compound & symmetry & case & method & remark & result \\
\hline
Fm-3m Li2S(110) on Pca21 Bi2MoO6(100) & - & - & ML-r2SCAN+rVV10 & this method failed a lab check & work per unit area to separate the interface into two free surfaces 1.0 J m-2 \\
AuSr3Ba3 & Imm2 & - & ML-r²SCAN & - & estimated band gap 0.0 eV \\
WBi6O12 & Amm2 & bismuth–tungsten anti-site defect pair, charge: 0 & ML-r²SCAN & - & close anti-site pair energy 1.5 eV \\
Ga2MgGeN4 & R-3 & - & ML-r²SCAN & without LO-TO splitting & top zone-centre optical mode 764 1/cm \\
Cs2TeO2F4 & C2/c & - & ML-r²SCAN & - & shear modulus 9 GPa \\
film of fcc Cu(111) on rhombohedral NaHoS2(10-14) & - & - & ML-r2SCAN+rVV10 with HSE06 band edges & this method failed a lab check; 4f levels left out & n-type SBH 0.7 eV \\
BaY3Ag12AsS13 & R-3m & Y vacancy & ML-DD-RSH-CAM & further charges may be stable & (0/−) thermodynamic transition level above the valence band edge 0.3 eV \\
K(110)/Nb2O5(100) (B-type pentoxide type) & - & - & ML-r2SCAN+rVV10 with HSE06 band edges & - & n-type SBH 0.2 eV \\